Estimates for ideal, clean interfaces

With ML-estimated r2SCAN+rVV10, we obtain for Pbam Y4C5(110) on Pnma Pt3Ge2(100) a work of separation of 2.94 J/m².
Calculations on cubic nickel monoaluminide (110)/cubic Mo3Ga(110) with ML-estimated r2SCAN+rVV10 yield a work of separation of 4.29 J/m².
Calculations on cubic nickel(111)/tetragonal Zr5Te4(110) with ML-estimated r2SCAN+rVV10 yield a work of separation of 2.16 J/m².
Calculations on cubic gallium nitride (111)A/tetragonal zirconia(101) with ML-estimated r2SCAN+rVV10 yield a work of separation of 2.38 J/m².
Calculations on cubic lanthanum monoselenide (100)/cubic strontium selenide (100) with ML-estimated r2SCAN+rVV10 (remark: this method failed a lab check: work of separation) yield a work of separation of 1.19 J/m².
With ML-estimated r2SCAN+rVV10, we obtain for orthorhombic V3B4(112)/tetragonal dicobalt boride (110) a work of separation of 5.37 J/m².
With ML-estimated r2SCAN+rVV10, we obtain for I4/mcm Ir3Si(001) on F-43m BN(100) (remark: this method failed a lab check: work of separation) a work of separation of 4.12 J/m².
With ML-estimated r2SCAN+rVV10, we obtain for cubic YPt3(111)/orthorhombic lanthanum ferrite (110) (remark: this method failed a lab check: work of separation) a work of separation of 1.81 J/m².